- (113)-oriented PdRhV surface (space group Cmcm, No. 63): an ML model of the study of adsorption in HSE06 (starting from r2SCAN+rVV10's structures) ΔE_S* (HSE06) -2.56 eV